Estimates for ideal, clean interfaces

{"compound": "fcc Pt (111)/hexagonal Na3Sb (0001)", "method": "ML-predicted r2SCAN+rVV10", "remark": "this method failed a lab check: work of separation", "work of separation [J/m²]": 1.6}